Surrogate-model predictions

When Im-3m Ta(100) on Cmcm CrB(010) is calculated with ML-r2SCAN+rVV10, the work of separation per unit area is 5.3 J/m^2.
When LiTl(111) with a V₆Si₅(110) overlayer is calculated with ML-r2SCAN+rVV10, the work of separation per unit area is 1.8 J/m^2.
When the TiO₂(110) (brookite type)/Cd(0001) interface is calculated with ML-r2SCAN+rVV10 (remark: this method failed a lab check: a work of adhesion's change between two substrates), the interface separation energy is 0.6 J/m^2.
When CaCd₂Sb₂(011̄1) with a LaNi₂(111) overlayer is calculated with ML-r2SCAN+rVV10 (remark: this method failed a lab check: work of separation), the work of separation per unit area is 1.8 J/m^2.
When P63/mmc Zr(0001) on Pm-3m TaIr3(111) is calculated with ML-r2SCAN+rVV10, the work of separation per unit area is 5.2 J/m^2.
When P-62m TaN(11-20) on R-3m RbErS2(10-14) is calculated with ML-r2SCAN+rVV10 (remark: this method failed a lab check: work of separation), the work of separation per unit area is 0.7 J/m^2.
When Fd-3m MgAl2O4(110) on Fd-3m CoAl2O4(110) is calculated with ML-r2SCAN+rVV10, the work of separation per unit area is 4.3 J/m^2.
We ran ML-r2SCAN+rVV10 on P63/mmc Ti2AlC(0001) on P4/mbm Hf3Ge2(111) and found that its work of separation per unit area is 3.6 J/m^2.
We ran ML-r2SCAN+rVV10 on Mo₂N(100) with an AlTi₄N₃(0001) overlayer and found that its work of separation per unit area is 4.8 J/m^2.
When Zr₂N₂S(0001) with a cubic NbN(100) overlayer is calculated with ML-r2SCAN+rVV10 (remark: this method failed a lab check: work of separation), the work of separation per unit area is 2.1 J/m^2.
When MgO(100) with a CuAl(112̄) overlayer is calculated with ML-r2SCAN+rVV10 (remark: this method failed a lab check: work of separation), the work of separation per unit area is 0.8 J/m^2.
We ran ML-r2SCAN+rVV10 on P63/mmc MoS2(0001) on P4mm BaTiO3(110) and found that its work of separation per unit area is 0.3 J/m^2.